Estimated by a model fitted to DFT

| formula | symmetry | case | method | result |
|---|---|---|---|---|
| α-aluminum(III) oxide | R3̄c | hydrogen at an interstitial site adjacent to iron substituting for aluminum (Hᵢ–Fe_{Al}) | ML-predicted HSE06 | binding energy (positive if they attract) (between neutral defects) 3.04 eV |
| HfZrO4 | Pc | S on O's site next to W on Hf's site, an ordered alloy | estimated HSE06 | binding energy (positive if they attract) (S_O(+4) + W_Hf(+2) → S_O–W_Hf(+6)) -0.71 eV |
| o-hafnium(IV) oxide | Pca2₁ | copper at an interstitial site adjacent to carbon substituting for oxygen (Cuᵢ–C_{O}) | surrogate HSE06 | binding energy (positive if they attract) (C_O(0) + Cu_i(+1) → C_O–Cu_i(+1)) 1.11 eV |
| β-Ga2O3 | C2/m | C on Ga's site next to a vacancy of O | ML-predicted HSE06 | binding energy (positive if they attract) (Fermi level at mid-gap) 0.85 eV |
| 4H-carborundum | - | indium substituting for carbon adjacent to gallium substituting for silicon (In_{C}–Ga_{Si}) | surrogate HSE06 | binding energy (positive if they attract) (Ga_Si(-1) + In_C(0) → Ga_Si–In_C(-1)) 0.23 eV |
| zinc monoxide (ZnO) | - | hydrogen at an interstitial site adjacent to tellurium substituting for oxygen (Hᵢ–Te_{O}) | ML-HSE06 | binding energy (positive if they attract) (Te_O(+1) + H_i(+1) → Te_O–H_i(+2)) -0.23 eV |
| m-zirconium(IV) oxide | - | niobium substituting for zirconium adjacent to cadmium substituting for zirconium (Nb_{Zr}–Cd_{Zr}) | ML-predicted HSE06 | binding energy (positive if they attract) (Cd_Zr(-2) + Nb_Zr(+1) → Cd_Zr–Nb_Zr(-1)) 0.6 eV |
| rutile tin(IV) oxide | - | titanium substituting for tin adjacent to silicon substituting for tin (Ti_{Sn}–Si_{Sn}) | surrogate HSE06 | binding energy (positive if they attract) (Fermi level at the valence band's top) 0.24 eV |
| aluminium nitride (AlN) | - | interstitial aluminum adjacent to zirconium substituting for aluminum (Alᵢ–Zr_{Al}) | estimated HSE06 | binding energy (positive if they attract) (Zr_Al(0) + Al_i(+1) → Zr_Al–Al_i(+1)) 1.47 eV |
| cubic calcium difluoride | - | hydrogen at an interstitial site adjacent to lutetium substituting for calcium (Hᵢ–Lu_{Ca}) | estimated HSE06 | binding energy (positive if they attract) (between neutral defects) 4.23 eV |
| alpha-quartz germanium(IV) oxide | - | lanthanum substituting for germanium adjacent to lanthanum substituting for germanium (La_{Ge}–La_{Ge}) | surrogate HSE06 | binding energy (positive if they attract) (La_Ge(0) + La_Ge(0) → La_Ge–La_Ge(0)) 1.36 eV |
| indium monophosphide (InP) | - | carbon substituting for phosphorus adjacent to arsenic substituting for indium (C_{P}–As_{In}) | ML-predicted HSE06 | binding energy (positive if they attract) (Fermi level at the valence band's top) 0.93 eV |
| gallium monophosphide (GaP) | - | oxygen substituting for phosphorus adjacent to fluorine substituting for phosphorus (O_{P}–F_{P}) | ML-HSE06 | binding energy (positive if they attract) (F_P(0) + O_P(0) → F_P–O_P(0)) 0.94 eV |
| hexagonal lanthanum sesquioxide | - | carbon substituting for oxygen adjacent to aluminum substituting for lanthanum (C_{O}–Al_{La}) | ML-predicted HSE06 | binding energy (positive if they attract) (Al_La(0) + C_O(+6) → Al_La–C_O(+6)) 1.64 eV |
| gallium monoarsenide (GaAs) | - | rhenium substituting for gallium adjacent to chlorine substituting for arsenic (Re_{Ga}–Cl_{As}) | surrogate HSE06 | binding energy (positive if they attract) (Fermi level at mid-gap) 0.64 eV |
| wurtzite beryllium monoxide | P6₃mc | fluorine at an interstitial site adjacent to carbon substituting for beryllium (Fᵢ–C_{Be}) | ML-predicted HSE06 | binding energy (positive if they attract) (Fermi level at mid-gap) 2.89 eV |
| elemental silicon (Si) | - | nitrogen substitutional adjacent to a hydrogen substitutional (N_{Si}–H_{Si}) | ML-predicted HSE06 | binding energy (positive if they attract) (between neutral defects) 1.61 eV |
| hafnium(IV) silicate (HfSiO₄) | I4₁/amd | germanium substituting for hafnium adjacent to carbon substituting for silicon (Ge_{Hf}–C_{Si}) | ML-predicted HSE06 | binding energy (positive if they attract) (C_Si(0) + Ge_Hf(0) → C_Si–Ge_Hf(0)) 0.44 eV |
| MgO | Fm-3m | Al on Mg's site next to interstitial C | surrogate HSE06 | binding energy (positive if they attract) (Al_Mg(+1) + C_i(+4) → Al_Mg–C_i(+5)) -1.33 eV |
| diamond (carbon) | - | gold substitutional adjacent to an aluminum substitutional (Au_{C}–Al_{C}) | estimated HSE06 | binding energy (positive if they attract) (Fermi level at the valence band's top) 4.11 eV |
| low quartz (silicon(IV) oxide) | - | carbon substituting for oxygen adjacent to beryllium substituting for silicon (C_{O}–Be_{Si}) | ML-estimated HSE06 | binding energy (positive if they attract) (Be_Si(-1) + C_O(+2) → Be_Si–C_O(+1)) 6.59 eV |
| zinc-blende ZnS | - | hydrogen at an interstitial site adjacent to titanium substituting for zinc (Hᵢ–Ti_{Zn}) | ML-HSE06 | binding energy (positive if they attract) (Fermi level at mid-gap) 0.48 eV |
| 2H-MoS2 | P63/mmc | Ga on Mo's site next to Sn on Mo's site | estimated HSE06 | binding energy (positive if they attract) (between neutral defects) 0.27 eV |
| indium gallium zinc oxide (InGaZnO₄) | P2/m | hydrogen at an interstitial site adjacent to rhenium substituting for zinc (Hᵢ–Re_{Zn}), ordered alloy phase | ML-predicted HSE06 | binding energy (positive if they attract) (Fermi level at the valence band's top) -1.19 eV |
| germanium (Ge) | - | oxygen at an interstitial site adjacent to chromium at an interstitial site (Oᵢ–Crᵢ) | estimated HSE06 | binding energy (positive if they attract) (Cr_i(0) + O_i(0) → Cr_i–O_i(0)) 0.57 eV |
| gallium mononitride (GaN) | - | hafnium substituting for gallium adjacent to carbon substituting for gallium (Hf_{Ga}–C_{Ga}) | estimated HSE06 | binding energy (positive if they attract) (between neutral defects) 0.73 eV |
| bixbyite yttrium sesquioxide | - | nickel at an interstitial site adjacent to phosphorus substituting for oxygen (Niᵢ–P_{O}) | surrogate HSE06 | binding energy (positive if they attract) (P_O(+2) + Ni_i(+1) → P_O–Ni_i(+3)) 0.65 eV |
| h-boron nitride | P6₃/mmc | phosphorus substituting for nitrogen adjacent to lutetium substituting for boron (P_{N}–Lu_{B}) | surrogate HSE06 | binding energy (positive if they attract) (Lu_B(-1) + P_N(0) + e⁻ → Lu_B–P_N(-2)) 1.3 eV |
| zinc-blende ZnSe | F-43m | Nb on Zn's site next to Si on Zn's site | ML-estimated HSE06 | binding energy (positive if they attract) (Fermi level at mid-gap) -0.53 eV |